However they are worded, all statements below give machine-learned estimates of the named method's results, not calculations or measurements. Some random noise has been added.

We consider an extra H atom between lattice sites paired with one Li atom in an interstitial position at nearest-neighbour distance in In0.5Ga0.5As, with In and Ga in alternate (001) planes (the real alloy is mostly random), for which the ML-estimated HSE06 binding energy (energy released when two neutral defects form a neutral pair) is about 0.7 eV.
Method: ML-estimated HSE06; property: neutral-pair binding energy; structure: the first-neighbour pair formed by a single Cr interstitial and one O atom in an interstitial position in β-Ga2O3; value: about 4.21 eV.
For the segregation energy per dopant atom for substitutional As on the Si site at the interface that Si(001) forms with Ti3Cu4 (remark: an idealized interface), the ML-estimated r2SCAN value is -1.20 eV.
The value we adopt for the ML-estimated r2SCAN segregation energy (energy change on moving the dopant from inside the semiconductor to its most stable interface site) of Te substituting for Si at the interface that SiGe(110) forms with Mg (remark: an idealized interface) is -2.3 eV.
When a single Al atom replacing W next to a single Pd interstitial in bulk 2H-WSe2 is treated with ML-estimated HSE06, the association energy (energy released on pairing, with all species neutral) is about 1.4 eV.
The ML-estimated HSE06 result for the pair binding energy (neutral charge states, negative if unbound) of the W_i defect in the first coordination shell of the Pd_Si substitutional defect in ZrSiO4 (I41/amd) is 8.63 eV.
Note that the ML-estimated HSE06 defect-defect binding energy for Nb at an interstitial site and one Mo atom in an interstitial position on neighbouring sites in Ge (remark: all defects neutral) is about 1.70 eV.
With exchange and correlation described by ML-estimated HSE06, the stepwise interstitial binding energy for the Co interstitial held at the Bi2V cluster in silicon (remark: all defects neutral) is about 2.4 eV.
The segregation energy (best interface site versus semiconductor bulk, negative values favour pile-up) that ML-estimated r2SCAN assigns to the PtGe2/Si(110) interface with an extra Sc atom between lattice sites (remark: an idealized interface) is -3.6 eV.
At the ML-estimated r2SCAN level, the energy of segregation (dopant at the optimal interface site minus dopant in the semiconductor) for the Y5Ge3 (Mn5Si3 type)/Ge(111) heterointerface hosting interstitial Pd (remark: an idealized interface) is -2.1 eV.
Question: For Fe on the In sublattice adjacent to a single Sc interstitial in In0.5Ga0.5As, with In and Ga in alternate (001) planes (the real alloy is mostly random), what is the binding energy (drop in energy from two distant neutral defects to one neutral pair) in ML-estimated HSE06? Answer: 0.8 eV.
According to ML-estimated HSE06, the interstitial trapping energy for interstitial Ti added to the dopant-decorated vacancy S4V in Si (Fd-3m) (remark: all defects neutral) equals about 1.0 eV.
The short answer is that the ML-estimated HSE06 pairwise binding energy for the Se-on-O substitution with the O monovacancy as its nearest neighbour in quartz-type GeO2 (remark: all defects neutral) is 0.05 eV.
The ML-estimated r2SCAN functional places the segregation energy (negative when the best interface site is more stable than a site inside the semiconductor) for one Ag atom in an interstitial position placed at the amorphous Al2O3-on-Si(001) interface (remark: an idealized interface; a learned potential made the glass) at -1.5 eV.
For the neutral binding energy (referenced to the two isolated neutral defects, positive if pairing is favoured) for the nearest-neighbour pair of an extra C atom on the monolayer and Mg at a site normally held by Mo in monolayer MoSe2, the ML-estimated HSE06 value is 1.3 eV.
For Rh(111) bonded to corundum-type In2O3(0001) with 8.9e14 atoms/cm² of F in between (remark: this method failed a lab check: a work of adhesion's change between two substrates), the relaxed film-substrate work of separation at the ML-estimated r2SCAN+rVV10 level of theory is about 1.5 J/m².
For the pair binding energy (energy of the isolated neutral defects minus that of the neutral pair) of a complex of a substitutional P atom and one vanadium atom in an interstitial position at nearest-neighbour separation in Si (Fd-3m), ML-estimated HSE06 yields 0.85 eV.
